Properties predicted by machine learning for known or invented materials:

Calculations on Hf on Sr's site in SrF2 (space group Pnma) with ML-r²SCAN with HSE06 band edges (remark: further charges may be stable) yield a trap level E_t − E_v (0/-) of 8.65 eV.
Calculations on NiSi2 (110)/1L ZrNCl with ML-r²SCAN+rVV10 with HSE06 band edges (remark: this method failed a lab check) yield an electron injection barrier of 0.27 eV.
With ML-r²SCAN+rVV10, we obtain for Au (110)/1L BiOI an energy per unit area to separate the interface into unrelaxed slabs of 0.52 J m⁻².
Calculations on the (010) surface of Ag2HgSiTe3Se (space group Cm) with ML-RPBE yield a RPBE ΔE_ads(*O) of 0.59 eV.
Calculations on Fe substituting for Si in Mg2SiO4 (space group Pnma) with an ML model of the study of a defect (r²SCAN, against HSE06's band edges) (remark: further charges may be stable) yield a mid-gap defect formation energy in the most favourable chemical-potential limit of 0.83 eV.
Calculations on a (11-20)-oriented Nb6Ru7Al surface (space group R-3m) with ML-DFT (r2SCAN) yield a WF of 4.48 eV.
With ML-PBEsol+U, on the structure from r²SCAN+rVV10, we obtain for Cs2IrOCl5 (space group Cmcm) a high-frequency dielectric constant of 3.46.
With ML-DFT (r2SCAN), we obtain for amorphous Al2O3 covered by VTc (remark: a learned potential made the glass) a work per unit area to separate the interface without relaxation of 2.50 J m⁻².
With ML-DFT (r2SCAN), we obtain for HfOs in contact with GaAs (110) an interfacial energy of 1.00 J m⁻².
Calculations on a (001)-oriented ordered WMnFeGa0.5Al0.5 surface (space group P-4m2) with ML-DFT (r2SCAN) yield a surface energy per unit area of 2.54 J m⁻².
With ML-DFT (r2SCAN), we obtain for InGa8Co4Pd3 (space group P-3m1) a shear modulus of 45.7 GPa.
With ML-HSE06 with spin–orbit coupling, we obtain for the GaSbP (P fraction 0.6875)/InGaSb (In fraction 0.0625) interface grown on InAs(001) (remark: this method failed a lab check) a CBO (In0.0625Ga0.9375Sb − GaSb0.3125P0.6875) of 0.35 eV.